compound	space group	method	electron band mass [mₑ]
Ra2Cu2O5	Pna2_1, #33	ML-r2SCAN+U	5.9
Ti2NbO6	P42nm	ML-r2SCAN+U	2.33
Ca2BeH2F4	I-42m, #121	ML-r²SCAN	1.09
Ba2Ta6O15(TeO3)2	C2/m, #12	ML-r²SCAN	1.22
POF	P21/c	ML-r2SCAN+rVV10	1.37
Fr2NaScI6	Fm-3m, #225	ML-r2SCAN+rVV10	2.70
C10F8Au3I3N2S	P-1, #2	ML-r2SCAN+rVV10	2.42
Li2GaGeO3P	Pmn21	ML-r²SCAN	0.39
Sr2UNpS6	P21/c	ML-r2SCAN+rVV10	3.6
KZn2AtO6	R-3, #148	ML-r²SCAN	0.65
ordered Cs2.5Li0.5Bi	P-6m2, #187	ML-r2SCAN+rVV10	0.179
SrBa(OH)2I2	P3m1	ML-r²SCAN	0.35
ThSiSeS3	C2, #5	ML-r²SCAN	1.99
Na3Sc3ThS8	R-3m	ML-r²SCAN	0.82
AgTaO3	Cm, #8	ML-r²SCAN	0.71
Sc8CdNi3Sn4O24	R3, #146	ML-r2SCAN, over all directions	0.54
Cs4GaAuI6	C2/m, #12	ML-r2SCAN+rVV10	1.08
Rb4ScAl3O8	R-3m, #166	ML-r²SCAN	0.48
BiSc11W12O48	P2/m, #10	ML-r²SCAN	3.0
MgBeTe2	P3, #143	ML-r2SCAN+rVV10	0.48
Sm(SbF2SO3)3·2H2O	P-1, #2	ML-r2SCAN+rVV10	3.2
LiFe3AgO5	P1	ML-r2SCAN+U+rVV10	5.2
Ag2PdCr2S6	C2/m, #12	ML-r2SCAN+rVV10	1.16
LiHGeO3	P-1, #2	ML-r2SCAN+rVV10	0.50